Machine-learning estimates, not calculations

compound, method, work of separation W_sep [J/m^2]
ScGe₂ (010)/ScAl₃ (100) stack, surrogate r2SCAN+rVV10, 2.5
ZrSiSe (001)/NbGe₂ (0001) stack, surrogate r2SCAN+rVV10, 0.91